# Output of a DFT surrogate for materials that may not exist

yttrium niobium oxide (YNb$_{2}$O$_{6}$) (R32, #155), neutral O-site vacancy (V$_\text{O}$), O-rich growth conditions; ML-DFT (r2SCAN); formation energy 5.98 eV
intermetallic Y$_{3}$AlTi$_{2}$ (Cmmm, #65); ML-DFT (r2SCAN); plasma frequency 1.82 eV